Machine-learning estimates, not calculations

crystal	method	remark	result
Pnma Pt3Ge2(101) on Pnma Co2Si(100)	ML-predicted r2SCAN+rVV10	-	work of interfacial separation 3.78 J m-2
Fm-3m YSe(100) on P63/mmc Pt2Si3(10-10)	ML-predicted r2SCAN+rVV10	-	work of interfacial separation 1.75 J m-2
TiSi$_2$(111) (C54 structure) with a Sn(100) overlayer	ML-predicted r2SCAN+rVV10	this method has passed no lab check, and failed one on pairs that react	work of separation (WoS) 1.11 J m-2
Pm$\bar{3}$m NdCd(110)/Pm$\bar{3}$m Ba$_3$SnO(110) junction	ML-predicted r2SCAN+rVV10	-	work of interfacial separation 1.06 J m-2
I4/mcm Ta2Si(211) on Pm-3m MgPd(110)	ML-predicted r2SCAN+rVV10	-	work of interfacial separation 3.07 J m-2
Pmmn RuB2(110) on P6/mmm NbAu2(11-20)	ML-predicted r2SCAN+rVV10	-	work of interfacial separation 4.18 J m-2
P$\bar{6}$m2 WC(10$\bar{1}$0)/P6/mmm ZrB$_2$(10$\bar{1}$1) junction	ML-predicted r2SCAN+rVV10	-	work of interfacial separation 4.26 J m-2
P$\bar{3}$m1 TiSe$_2$(0001)/P6$_3$/mmc NiAs(10$\bar{1}$1) junction	ML-predicted r2SCAN+rVV10	-	work of interfacial separation 1.02 J m-2
Pm$\bar{3}$n V$_3$Si(111)/P2$_1$3 RuSi(100) junction	ML-predicted r2SCAN+rVV10	this method failed a lab check: work of separation	work of interfacial separation 4.32 J m-2
Fm$\bar{3}$m YB$_{12}$(111)/P6$_3$/mmc Ti$_2$AlN(0001) junction	ML-predicted r2SCAN+rVV10	-	work of interfacial separation 8.59 J m-2
Pm$\bar{3}$m VRh$_3$(111)/P$\bar{3}$m1 MgI$_2$(0001) junction	ML-predicted r2SCAN+rVV10	this method failed a lab check: work of separation	work of interfacial separation 0.61 J m-2
Pm$\bar{3}$m TiRu(110)/Fm$\bar{3}$m Ir(111) junction	ML-predicted r2SCAN+rVV10	-	work of interfacial separation 5.59 J m-2
Fm$\bar{3}$m Au(111)/R$\bar{3}$m CuCrO$_2$(1$\bar{1}$02) junction	ML-predicted r2SCAN+rVV10	this method failed a lab check: work of separation	work of interfacial separation 1.18 J m-2
I$\bar{4}$2d SiO$_2$(101)/R$\bar{3}$ MgTiO$_3$(0001) junction	ML-predicted r2SCAN+rVV10	-	work of interfacial separation 2.04 J m-2
Fm$\bar{3}$m Rh(110)/P$\bar{6}$m2 NbN(10$\bar{1}$2) junction	ML-predicted r2SCAN+rVV10	-	work of interfacial separation 5.25 J m-2
Pmmn Cu$_3$Al(001)/P4/mbm Ta$_3$B$_2$(110) junction	ML-predicted r2SCAN+rVV10	-	work of interfacial separation 3.89 J m-2
Pm-3m TbZn(100) on P6/mmm MgB2(10-10)	ML-predicted r2SCAN+rVV10	-	work of interfacial separation 3.71 J m-2
Pna21 BeSiN2(010) on Pnnm OsSb2(101)	ML-predicted r2SCAN+rVV10	-	work of interfacial separation 1.9 J m-2
Cmcm Pd3Te2(010) on P-4m2 AlInAs2(100) [zincblende (110)]	ML-predicted r2SCAN+rVV10	this method failed a lab check: work of separation	work of interfacial separation 1.12 J m-2
P6$_2$22 NbGe$_2$(10$\bar{1}$0)/P4mm BaTiO$_3$(100) junction	ML-predicted r2SCAN+rVV10	this method failed a lab check: work of separation	work of interfacial separation 1.88 J m-2
Im$\bar{3}$m Li(111)/P6/mmm HfB$_2$(0001) junction	ML-predicted r2SCAN+rVV10	-	work of interfacial separation 3.85 J m-2
Pm$\bar{3}$m LaCd(100)/P6$_3$/mmc Li$_3$As(10$\bar{1}$0) junction	ML-predicted r2SCAN+rVV10	this method failed a lab check: work of separation	work of interfacial separation 1.09 J m-2
P4/nmm TaMoN(001)/P4$_2$/mmc PtS(100) junction	ML-predicted r2SCAN+rVV10	this method failed a lab check: work of separation	work of interfacial separation 1.8 J m-2
I4/mcm Ta$_2$Si(112)/P4$_2$/mnm MoO$_2$(101) junction	ML-predicted r2SCAN+rVV10	-	work of interfacial separation 3.72 J m-2
P6$_3$/mmc NbSe$_2$(0001)/Fm$\bar{3}$m TbAs(100) junction	ML-predicted r2SCAN+rVV10	-	work of interfacial separation 0.8 J m-2
Cmcm YGe(001)/P6$_3$/mmc NbSe$_2$(0001) junction	ML-predicted r2SCAN+rVV10	-	work of interfacial separation 1.33 J m-2
P2$_1$/c Pt$_5$Se$_4$(001)/P6$_3$/mcm Hf$_5$Ge$_3$(10$\bar{1}$0) junction	ML-predicted r2SCAN+rVV10	-	work of interfacial separation 3.27 J m-2
Fm$\bar{3}$m AcH$_2$(110)/Cmc2$_1$ BaZnF$_4$(010) junction	ML-predicted r2SCAN+rVV10	this method failed a lab check: work of separation	work of interfacial separation 1.25 J m-2
P$\bar{3}$m1 HfTe$_2$(0001)/I4/mmm Ba$_2$ZnN$_2$(101) junction	ML-predicted r2SCAN+rVV10	this method failed a lab check: work of separation	work of interfacial separation 0.55 J m-2
TiB(210) (FeB type) with a Ni(001) overlayer	ML-predicted r2SCAN+rVV10	this method has passed no lab check, and failed one on pairs that react	work of separation (WoS) 4.97 J m-2
Cmce CoGe$_2$(110)/F$\bar{4}$3m ZnSe(110) junction	ML-predicted r2SCAN+rVV10	this method failed a lab check: work of separation	work of interfacial separation 0.85 J m-2
I4$_1$/amd TaBO$_4$(100)/Pm$\bar{3}$m KZnF$_3$(110) junction	ML-predicted r2SCAN+rVV10	-	work of interfacial separation 1.81 J m-2